Values estimated by a neural network for real and hypothetical materials (not first-principles results)

- In7CaP9 (space group #186), temperature: 300 K: ML-r2SCAN meta-GGA median free path (heat carriers) 93 nm
- In2Mg2Te2S3 (space group #162), temperature: 300 K: ML-r2SCAN+rVV10 median free path (heat carriers) 20.2 nm
- NdGa3O6 (space group I4mm), at 300 K: ML-r2SCAN meta-GGA median free path (heat carriers) 25.6 nm
- Ni4Nb8Ba12S27O9 (space group #2), temperature: 300 K: ML-r2SCAN+U median free path (heat carriers) 21.8 nm
- HgK2Rb2Sb2 (space group #166), temperature: 300 K: ML-r2SCAN+rVV10 median free path (heat carriers) 18.6 nm
- Zr2Pt2InSb (space group I-42d), at 300 K: ML-r2SCAN meta-GGA median free path (heat carriers) 76 nm
- CdPbS2 (space group #227), temperature: 300 K: ML-r2SCAN+rVV10 median free path (heat carriers) 13.4 nm
- Cs2NaFe3AgBr6Cl6 (space group P1), at 300 K: ML-r2SCAN+U+rVV10 median free path (heat carriers) 6.9 nm
- Cu3Cr2O9 (space group P-1), at 300 K: ML-r2SCAN meta-GGA median free path (heat carriers) 4.5 nm
- LiMgAlN2 (space group P21/c), at 300 K: ML-r2SCAN meta-GGA median free path (heat carriers) 66 nm
- Re2K3OBr10 (space group #97), temperature: 300 K: ML-r2SCAN meta-GGA median free path (heat carriers) 8.1 nm
- potassium orthophosphate (K3PO4) (space group #173), temperature: 300 K: ML-r2SCAN meta-GGA median free path (heat carriers) 6.7 nm
- CdBiSe2Cl (space group #62), temperature: 300 K: ML-r2SCAN meta-GGA median free path (heat carriers) 13.5 nm
- NiCu6Sr4Se2O20 (space group #82), temperature: 300 K: ML-r2SCAN+U median free path (heat carriers) 17.3 nm
- RaAs2O6 (space group #14), temperature: 300 K: ML-r2SCAN meta-GGA median free path (heat carriers) 13.7 nm
- Ra2SiO4 (space group Pnma), at 300 K: ML-r2SCAN meta-GGA median free path (heat carriers) 8.8 nm